Estimates for ideal, clean interfaces

{"formula": "tetragonal BaTiO3(100) with a NbPd3(001) overlayer", "xc": "estimated r2SCAN+rVV10", "remark": "this method failed a lab check: work of separation", "work of separation W_sep [J/m²]": 2.87}
{"formula": "Hf2Si(211) with a Ru(10-11) overlayer", "xc": "estimated r2SCAN+rVV10", "work of separation W_sep [J/m²]": 5.23}
{"formula": "Ge2ON2(110) with a NdCd(110) overlayer", "xc": "estimated r2SCAN+rVV10", "remark": "this method failed a lab check: work of separation", "work of separation W_sep [J/m²]": 2.54}
{"formula": "W(110) on Li3PO4(110) (lithiophosphate structure)", "xc": "estimated r2SCAN+rVV10", "remark": "this method failed a lab check: a work of adhesion's change between two substrates", "work of separation W_sep [J/m²]": 0.6}
{"formula": "RbDyS2(10-14) with an AlInAs2(100) [zincblende (110)] overlayer", "xc": "estimated r2SCAN+rVV10", "work of separation W_sep [J/m²]": 0.73}
{"formula": "Imma BaAg2(112) on P-4m2 CdZnTe2(112) [zincblende (110)]", "xc": "estimated r2SCAN+rVV10", "remark": "this method failed a lab check: work of separation", "work of separation W_sep [J/m²]": 0.96}
{"formula": "FeB(001) with a CoGe2(110) overlayer", "xc": "estimated r2SCAN+rVV10", "work of separation W_sep [J/m²]": 3.68}
{"formula": "Sb2Te(0001) with an Al(100) overlayer", "xc": "estimated r2SCAN+rVV10", "work of separation W_sep [J/m²]": 0.73}
{"formula": "La(001) on a Zr-terminated 211 MAX-structured Zr2SnC(0001) substrate", "xc": "estimated r2SCAN+rVV10", "remark": "this method has passed no lab check, and failed one on pairs that react", "work of separation W_sep [J/m²]": 2.32}
{"formula": "TiO2(101) [I4_1/amd] with a PrAlO3(11-20) overlayer", "xc": "estimated r2SCAN+rVV10", "work of separation W_sep [J/m²]": 1.67}
{"formula": "NaI(100) with a BaGeO3(001) overlayer", "xc": "estimated r2SCAN+rVV10", "work of separation W_sep [J/m²]": 0.48}
{"formula": "I4/mmm Pt2Si(100) on P4/nmm AgLaOS(102)", "xc": "estimated r2SCAN+rVV10", "remark": "this method failed a lab check: work of separation", "work of separation W_sep [J/m²]": 1.46}
{"formula": "LaS(100) with an YRh2(100) overlayer", "xc": "estimated r2SCAN+rVV10", "work of separation W_sep [J/m²]": 1.99}
{"formula": "Cd(0001) on MoO2(−101) (tugarinovite structure)", "xc": "estimated r2SCAN+rVV10", "remark": "this method has passed no lab check, and failed one on pairs that react", "work of separation W_sep [J/m²]": 0.63}
{"formula": "YSF(0001) with a Fe3Al(111) overlayer", "xc": "estimated r2SCAN+rVV10", "remark": "this method failed a lab check: work of separation", "work of separation W_sep [J/m²]": 1.25}
{"formula": "P63/mmc Zn(0001) on I4/mcm TlInSe2(100)", "xc": "estimated r2SCAN+rVV10", "remark": "this method failed a lab check: work of separation", "work of separation W_sep [J/m²]": 0.36}